Estimates for ideal, clean interfaces

ML-predicted r²SCAN+rVV10 run on Si₃N₄(0001) (P6₃/m) on top of ZrMo₂O₈(201̄) (C2/c) finished: work of separation per unit area = 2.84 J/m2
ML-predicted r²SCAN+rVV10 run on SrF₂(110) (Fm3̄m) on top of KHoS₂(101̄4) (R3̄m) finished: work of separation per unit area = 0.82 J/m2
ML-predicted r²SCAN+rVV10 run on HoMg(110) (Pm3̄m) on top of ZrO₂(101) (P4₂/nmc) (remark: this method failed a lab check: work of separation) finished: work of separation per unit area = 1.74 J/m2
ML-predicted r²SCAN+rVV10 run on SrCaSi(001) (Pnma) on top of La₂O₂Te(102) (I4/mmm) finished: work of separation per unit area = 0.8 J/m2
ML-predicted r²SCAN+rVV10 run on LaBi(100) (Fm3̄m) on top of Ba₂NF(011̄2) (R3̄m) (remark: this method failed a lab check: work of separation) finished: work of separation per unit area = 0.4 J/m2
ML-predicted r²SCAN+rVV10 run on P213 PtAl(110) on Fm-3m LaS(100) finished: work of separation per unit area = 2.03 J/m2
ML-predicted r²SCAN+rVV10 run on P4/mmm FePd(101) on P63/mmc Ti2GaC(0001) finished: work of separation per unit area = 4.63 J/m2
ML-predicted r²SCAN+rVV10 run on I4/mmm In(101) on Pm-3m AuZn(100) finished: work of separation per unit area = 1.72 J/m2